A fitted model's guesses for real and hypothetical materials (not simulated directly)

crystal	symmetry	functional	estimated optical absorption onset relative to Eg [eV]
Sb2Te2O7	C2/m, no. 12	ML-r2SCAN shifted to the HSE06 gap	0.257
Li2BaV4O12	P4/nbm, no. 125	ML-r2SCAN shifted to the HSE06 gap	0.061
BaHgGeTe4	Ama2, no. 40	ML-r2SCAN+rVV10 shifted to the HSE06 gap	0.717
MnAl2ZrO6	R3	ML-r2SCAN+U shifted to the HSE06 gap	0.068
HfCd8Os7Br48	P3	ML-r2SCAN+rVV10 shifted to the HSE06 gap	0.032
Na4CaSi2S6	R32, no. 155	ML-r2SCAN shifted to the HSE06 gap	0.164
CrPSeS3	C2/m, no. 12	ML-r2SCAN+rVV10 shifted to the HSE06 gap	0.274
Ba2BiCoTe5	Cmc2_1, no. 36	ML-r2SCAN+rVV10 shifted to the HSE06 gap	0.185
KZnF3	Pm-3m	ML-r2SCAN shifted to the HSE06 gap	1.790
Ca2SbBr	C2, no. 5	ML-r2SCAN+rVV10 shifted to the HSE06 gap	0.208
NaAgPtCl6	I-42d, no. 122	ML-r2SCAN shifted to the HSE06 gap	0.128
P8H8Br2O2	P2_1/c, no. 14	ML-r2SCAN+rVV10 shifted to the HSE06 gap	0.116
CSiO4	I4_1/a, no. 88	ML-r2SCAN shifted to the HSE06 gap	0.568
Sb2GeF8	C2/m	ML-r2SCAN+rVV10 shifted to the HSE06 gap	0.175
TlGeSbTe3	P1	ML-r2SCAN+rVV10 shifted to the HSE06 gap	0.258
Na2HgSiSe4	I-42m, no. 121	ML-r2SCAN+rVV10 shifted to the HSE06 gap	0.470
LiGdP4O12	C2/c, no. 15	ML-r2SCAN shifted to the HSE06 gap	0.113
Rb8SnSb4	Fd-3m, no. 227	ML-r2SCAN+rVV10 shifted to the HSE06 gap	0.151
KTl2Sc3F12	Pmmn, no. 59	ML-r2SCAN shifted to the HSE06 gap	0.145
CsRbH6PtS3O3	P-1, no. 2	ML-r2SCAN+rVV10 shifted to the HSE06 gap	0.192
GdTiTaO6	P312, no. 149	ML-r2SCAN+U shifted to the HSE06 gap	0.152
BiSnO2F	P2_1/m, no. 11	ML-r2SCAN shifted to the HSE06 gap	0.520
FrIn3	I-4m2, no. 119	ML-r2SCAN shifted to the HSE06 gap	0.218
La4Si3Sb2O15	C222, no. 21	ML-r2SCAN shifted to the HSE06 gap	0.139